Estimates for ideal, clean interfaces

the strontium zirconate (001) [Pnma]/platinum diphosphide (110) [Pa-3] interface was studied in ML-r2SCAN+rVV10, where its work of separation equals 1.43 J/m². Within ML-r2SCAN+rVV10, the iridium oxide (110) [P4_2/mnm]/silver indium oxide (01-12) [R-3m] interface (remark: this method failed a lab check: work of separation) is found to have a work of separation of 2.32 J/m². the LaRh2(111) [Fd-3m]/bismuth(01-12) [R-3m] interface was studied in ML-r2SCAN+rVV10, where its work of separation equals 2.2 J/m². Within ML-r2SCAN+rVV10, the cobalt monogermanide (001) [C2/m]/magnesium sulfide (100) [Fm-3m] interface (remark: this method failed a lab check: work of separation) is found to have a work of separation of 1.64 J/m².